crystal & symmetry & theory & CB spin-splitting coefficient α [eV Å] \\
\hline
monoclinic O$_{3}$SSi$_{2}$ & P2$_{1}$ & ML-r2SCAN with spin–orbit coupling & 0.052 \\
triclinic C$_{8}$H$_{11}$In$_{5}$ & P-1 & ML-r2SCAN with spin–orbit coupling & 0.000 \\
triclinic C$_{3}$H$_{11}$N$_{6}$O$_{3}$AsS$_{2}$ & P-1 & ML-r2SCAN with spin–orbit coupling & 0.000 \\
orthorhombic Be$_{3}$GeS$_{5}$ & C222$_{1}$ & ML-r2SCAN with spin–orbit coupling & 0.066 \\
rhombohedral Fe$_{8}$GeSi$_{3}$Ta$_{4}$ & R-3m & ML-r2SCAN with spin–orbit coupling & 0.000 \\
Sr2BiInSe5 & Cmc21 & ML-r2SCAN with spin–orbit coupling & 0.275 \\
orthorhombic F$_{8}$PbSr$_{2}$Zn & Cmmm & ML-r2SCAN with spin–orbit coupling & 0.000 \\
monoclinic Al$_{2}$Br$_{8}$Mg & C2/m & ML-r2SCAN with spin–orbit coupling & 0.000 \\
monoclinic Ca$_{2}$Cs$_{3}$NpS$_{6}$ & C2/m & ML-r2SCAN with spin–orbit coupling & 0.000 \\
tetragonal Ag$_{2}$BiLaO$_{2}$S$_{2}$ & P4mm & ML-r2SCAN with spin–orbit coupling & 0.192 \\
monoclinic CsF$_{6}$Li$_{5}$ & C2/m & ML-r2SCAN with spin–orbit coupling & 0.000 \\
orthorhombic KMoO$_{6}$Ta & Imma & ML-r2SCAN with spin–orbit coupling & 0.000 \\
orthorhombic Ba$_{2}$Br$_{20}$K$_{6}$Y & Fdd2 & ML-r2SCAN with spin–orbit coupling & 0.081 \\
trigonal CrLu$_{3}$O$_{8}$Rb & P-3m1 & ML-r2SCAN with spin–orbit coupling & 0.000 \\
monoclinic HgLi$_{2}$S$_{5}$U & Cm & ML-r2SCAN with spin–orbit coupling & 0.174 \\
triclinic C$_{13}$H$_{11}$Cl$_{2}$NbO$_{2}$S & P-1 & ML-r2SCAN with spin–orbit coupling & 0.000 \\
Rb2Ba3SrHg2F12 & C2/c & ML-r2SCAN with spin–orbit coupling & 0.000 \\
hexagonal FH$_{2}$Y & P6$_{3}$/mmc & ML-r2SCAN with spin–orbit coupling & 0.000 \\
C7H9BrCuN & C2/c & ML-r2SCAN with spin–orbit coupling & 0.000 \\
monoclinic Ba$_{2}$S$_{2}$Se$_{2}$Sn & P2$_{1}$/m & ML-r2SCAN with spin–orbit coupling & 0.000 \\
orthorhombic O$_{8}$Sn$_{3}$Zr & Immm & ML-r2SCAN with spin–orbit coupling & 0.000 \\
CsAuSe2 & P4/mbm & ML-r2SCAN with spin–orbit coupling & 0.000 \\
triclinic C$_{15}$H$_{11}$BrLiN$_{3}$O$_{4}$ & P-1 & ML-r2SCAN with spin–orbit coupling & 0.000 \\
rhombohedral HfRb$_{3}$S$_{8}$Sc$_{3}$ & R-3m & ML-r2SCAN with spin–orbit coupling & 0.000 \\